Machine-learning estimates, not calculations

crystal & functional & remark & work of separation [J/m²] \\
\hline
cubic V$_3$Sb(110) on sulvanite-type Cu$_3$TaTe$_4$(110) & ML-r2SCAN+rVV10 & this method failed a lab check: work of separation & 2.8 \\
tetragonal Mo$_5$Ge$_3$(110) on rhombohedral NaHF$_2$(01-12) & ML-r2SCAN+rVV10 & this method failed a lab check: work of separation & 0.9 \\
Zr-terminated ZrB$_2$(0001)/Pb(111) interface & ML-r2SCAN+rVV10 & this method has passed no lab check, and failed one on pairs that react & 2.6 \\
cubic PrB$_6$(111) on rhombohedral NaNO$_3$(0001) & ML-r2SCAN+rVV10 & this method failed a lab check: work of separation & 0.8 \\
P4/mmm CoPt(001) on F-43m BAs(110) & ML-r2SCAN+rVV10 & this method failed a lab check: work of separation & 3.3 \\
hexagonal Dy(0001) on bcc Cs(110) & ML-r2SCAN+rVV10 & - & 0.6 \\
monoclinic Hf$_2$Te(001) on cubic YB$_{12}$(100) & ML-r2SCAN+rVV10 & - & 1.8 \\
orthorhombic Ti$_9$Se$_2$(010) on inverse perovskite Ti$_3$AlN(110) & ML-r2SCAN+rVV10 & - & 3.2 \\
hexagonal Ti$_2$InN(0001) on cubic Fe(111) & ML-r2SCAN+rVV10 & - & 4.6 \\
full-Heusler Co$_2$FeSi(111) on D03-ordered Fe$_3$Al(111) & ML-r2SCAN+rVV10 & - & 6 \\
TaN(10-10) [P-6m2] on tetragonal TiAl(001) & ML-r2SCAN+rVV10 & - & 5.4 \\
rhombohedral Bi$_2$GeTe$_4$(0001) on cubic GeTe(111) & ML-r2SCAN+rVV10 & - & 0.4 \\
P63mc CdS(0001)A on R-3m Bi2GeTe4(0001) & ML-r2SCAN+rVV10 & - & 0.3 \\
Ti(0001) on CoSi2(111) (fluorite structure) & ML-r2SCAN+rVV10 & this method has passed no lab check, and failed one on pairs that react & 4.6 \\
I4/mmm Pt2Si(112) on Pm-3m RuAl(100) & ML-r2SCAN+rVV10 & - & 4.1 \\
full-Heusler Co$_2$FeAl(100) on tetragonal BaWO$_4$(001) & ML-r2SCAN+rVV10 & this method failed a lab check: work of separation & 1.1 \\
Pnma PtSi(100) on Fd-3m LaMg2(111) & ML-r2SCAN+rVV10 & - & 3.2 \\
Pm-3m TbMg(110) on Fm-3m TiC(100) & ML-r2SCAN+rVV10 & - & 2.4 \\
Pm-3m FeNi3(100) on Pm-3m Sr3SnO(110) & ML-r2SCAN+rVV10 & - & 1.5 \\
Fm-3m YH2(111) on Fm-3m BaF2(111) & ML-r2SCAN+rVV10 & this method failed a lab check: work of separation & 0.5 \\
cubic MgSe(100) on tetragonal Ba$_4$Sb$_2$O(001) & ML-r2SCAN+rVV10 & - & 0.6 \\
orthorhombic PdGe(101) on tetragonal CdSiAs$_2$(110) & ML-r2SCAN+rVV10 & this method failed a lab check: work of separation & 1.4 \\
hexagonal MgB$_2$(10-10) on orthorhombic Zr$_2$Se(010) & ML-r2SCAN+rVV10 & - & 4.5 \\
Cc Cu2SiS3(010) on Pnma Sr3SiO(100) & ML-r2SCAN+rVV10 & - & 1.8 \\
bct In(101) on tetragonal Bi$_2$O$_2$Se(112) & ML-r2SCAN+rVV10 & this method failed a lab check: work of separation & 0.8 \\
antiferroelectric PbZrO$_3$(001) on cubic ZnFe$_2$O$_4$(100) & ML-r2SCAN+rVV10 & - & 2 \\
N-terminated ε-TaN-type TaN(11−21)/CoAl(110) interface & ML-r2SCAN+rVV10 & this method has passed no lab check, and failed one on pairs that react & 3 \\
orthorhombic PdSi(111) on rhombohedral RbDyO$_2$(10-11) & ML-r2SCAN+rVV10 & this method failed a lab check: work of separation & 1.6 \\
orthorhombic Fe$_3$C(110) on orthorhombic CaAg(010) & ML-r2SCAN+rVV10 & - & 2.2 \\
B32 LiGa(110) on orthorhombic Ni$_2$Si(001) & ML-r2SCAN+rVV10 & - & 2.6 \\
cubic LaSb(100) on rhombohedral YOF(0001) & ML-r2SCAN+rVV10 & this method failed a lab check: work of separation & 0.4 \\
cubic Laves phase MgCu$_2$(111) on delafossite PtCoO$_2$(01-12) & ML-r2SCAN+rVV10 & - & 2.6 \\